Approximate values: calculated results with some random noise added.

In approximate r²SCAN, the monovacancy formation energy associated with vacancy-mediated Ni diffusion on the Cu sublattice in Cu (Fm-3m, fcc) is 1.12 eV.
Approximate r²SCAN puts the monovacancy formation energy for Cr migration by the vacancy mechanism in Ag (Fm-3m, fcc, on Ag's site, paired with a vacancy of Ag) at 0.70 eV.
The monovacancy formation energy that approximate r²SCAN assigns to vacancy-mediated Zr diffusion on the Ti sublattice in Ti (P63/mmc, hcp) is 2.24 eV.
Next is vacancy-mediated Mo diffusion on the Ta sublattice in Ta (Im-3m, bcc), where approximate r²SCAN puts the monovacancy formation energy at about 2.41 eV.
Approximate r²SCAN puts the monovacancy formation energy for vacancy-mediated Ge diffusion on the Cu sublattice in Cu (Fm-3m, fcc) at 1.66 eV.
Modelling Mg migration by the vacancy mechanism in Al (Fm-3m, fcc, on Al's site, paired with a vacancy of Al) with approximate r²SCAN, one finds that the monovacancy formation energy is about 0.79 eV.
The approximate r²SCAN monovacancy formation energy for vacancy-mediated Mo diffusion on the W sublattice in W (Im-3m, bcc) is about 3.81 eV.
For vacancy-mediated Cr diffusion on the W sublattice in W (Im-3m, bcc) (remark: The final single points moved r2SCAN's barrier by +0.25 eV, so it depends on the k-points, or on which electronic state a run finds), the monovacancy formation energy at the approximate r²SCAN level of theory is 3.23 eV.
